Estimated by a model fitted to DFT

Formula  Functional  Remark  Ideal work of separation (W_sep) [J m-2]
LaZn (110) [Pm3̄m]/InTe (100) [Fm3̄m] stack  ML-r2SCAN+rVV10  -  1.49
Ho (101̄0) [P6₃/mmc]/Lu₂Si₂O₇ (110) [C2/m] stack  ML-r2SCAN+rVV10  this method failed a lab check: work of separation  1.38